{"compound": "a-SiS (atomic ratio Si:S = 22:78)", "method": "ML-r2SCAN+rVV10", "remark": "a learned potential made the glass", "mass per unit volume [g/cm3]": 2.05}
{"compound": "Cr5Ge3S", "space_group": "P63/mcm", "system": "(0001) surface", "method": "ML-r²SCAN", "work function φ [eV]": 4.10}
{"compound": "La2Pt3InGa4", "space_group": "P-4m2", "method": "ML-r²SCAN", "electrical resistivity at 300 K [μΩ·cm]": 39.1}
{"compound": "MnBeSi", "space_group": "#194", "method": "ML-PBEsol", "bulk modulus [GPa]": 177}